Estimates, from a fitted model

ML-estimated effective electron mass [m0]
BaAlP2 0.51
Ba3Ga2As4 (No. 15) 0.63
BaCrAgF6 4.25
Na2.98K0.02N (No. 194) 0.201
Sc3ONS2 1.17
Sr2NiO2F2 1.40
Li3GaAs2 0.281
InGaCo3S6 (No. 166) 1.81